Estimated by a model fitted to DFT

According to surrogate HSE06, interstitial Fe next to interstitial Ni in diamond cubic Si has a binding energy (positive if they attract) (Fe_i(+1) + Ni_i(0) → Fe_i–Ni_i(+1)) of 0.18 eV.
According to ML-predicted HSE06, a chlorine atom at an interstitial site paired with an extra, interstitial potassium atom in 2H-WS2 (space group P63/mmc) has a defect-pair binding energy for Cl_i(+1) + K_i(+1) → Cl_i–K_i(+2) of -0.15 eV.
At the ML-predicted HSE06 level, In on Zr's site next to a vacancy of O in HfZrO4 (space group Pc) (an ordered alloy) shows a fixed-charge binding energy for In_Zr(0) + v_O(+2) → In_Zr–v_O(+2) of 0.61 eV.
According to surrogate HSE06, a nearest-neighbor pair of a S_O substitution and C substituting for O in quartz-type GeO2 has a binding energy for E_F pinned at the conduction band's bottom of 1.06 eV.
At the ML-predicted HSE06 level, the Ga_N-Li_i complex in wurtzite AlN (space group P63mc) shows an association energy for Ga_N(0) + Li_i(+1) → Ga_N–Li_i(+1) of 0.53 eV.
At the estimated HSE06 level, Hf(Ge) diffusing via V(Ge) in charge state -1 in Ge (space group Fd-3m) (diamond-cubic) shows a kinetic barrier to long-range diffusion of 1.76 eV.
At the surrogate r2SCAN level, F migration by the vacancy mechanism in InGaAs2 (space group P-4m2) (ordered zinc-blende, on As's site, paired with a vacancy of As, charge +3) shows a long-range migration barrier of 2.17 eV.
According to ML-predicted HSE06, Ti on Si's site next to Y on Si's site in 4H-SiC has a binding energy (attraction positive) for Ti_Si(0) + Y_Si(-1) → Ti_Si–Y_Si(-1) of 0.14 eV.
At the ML-estimated r2SCAN level, interstitial Sc atoms in charge state +3 in BeO (wurtzite) shows a migration barrier of 2.3 eV.
At the surrogate HSE06 level, F on N's site next to interstitial Ga in wurtzite GaN (space group P63mc) shows a binding energy in the neutral charge state of 1.93 eV.
At the ML-HSE level, interstitial Ni next to interstitial vanadium (V, which isn't a vacancy) in monoclinic ZrO2 (space group P21/c) shows a binding energy (positive if they attract) (between neutral defects) of 0.5 eV.
At the ML-estimated HSE06 level, C migration by the vacancy mechanism in In2O3 (space group Ia-3) (bixbyite, on In's site, paired with a vacancy of In, charge -2) shows a migration barrier of 2.55 eV.
According to ML-predicted HSE06, the C_O-Sr_Al complex in θ-Al2O3 (space group C2/m) has a binding energy associated with C_O(+4) + Sr_Al(0) → C_O–Sr_Al(+4) of 3.9 eV.
At the surrogate HSE06 level, titanium substituting for copper beside a lanthanum atom occupying a copper site in cuprite (Cu2O) shows a fixed-charge binding energy (q = +2) of -0.1 eV.
According to estimated HSE06, Ge on La's site next to Mg on La's site in A-La2O3 has a binding energy for all-neutral constituents of 3.65 eV.
At the surrogate HSE06 level, the Si_Ti substitutional defect and the Ti_i defect on neighbouring sites in anatase TiO2 (remark: shallow levels aren't counted) shows a ε(+4/+3) above the valence band maximum of 3.12 eV.
At the estimated HSE06 level, Sn on B's site next to Ta on B's site in c-BN (remark: shallow levels aren't counted) shows a transition level above valence band (+2/+1) of 3.23 eV.
At the ML-estimated HSE06 level, Lu in place of one Si atom next to an extra, interstitial Co atom in Si2N2O (space group Cmc21) shows a complex binding energy for total charge +2 of 0.91 eV.
According to estimated HSE06, the Cl_F-F_i pair in CaF2 (space group Fm-3m) has a binding energy in the neutral charge state of 1.49 eV.
At the estimated HSE06 level, substitutional F on the O site as a nearest neighbour of the Cd-on-Hf substitution in monoclinic HfO2 (remark: shallow levels aren't counted) shows a thermodynamic -1/-3 level above the valence band of 5.69 eV.
At the ML-HSE06 level, the N_As-Ti_Ga pair in zinc-blende GaAs (space group F-43m) shows a defect-pair binding energy for N_As(0) + Ti_Ga(0) + e⁻ → N_As–Ti_Ga(-1) of 0.34 eV.
According to ML-estimated r2SCAN, diffusing Ar interstitials, q = -2 in HfSiO4 (zircon-type) has a migration enthalpy of 0.56 eV.
According to surrogate HSE06, Fe on Si's site next to Hf on Si's site in α-quartz SiO2 has a pair binding energy (Fe_Si(-1) + Hf_Si(0) → Fe_Si–Hf_Si(-1)) of -0.01 eV.
At the ML-estimated HSE06 level, the P_O-Sn_Zn pair in wurtzite ZnO shows a binding energy (attraction positive) for P_O(-1) + Sn_Zn(+2) → P_O–Sn_Zn(+1) of 1.64 eV.